Compound, System, Functional, Surface energy [J/m2]
cubic antiperovskite Na3OI, (110)-oriented surface, ML-r2SCAN, 0.5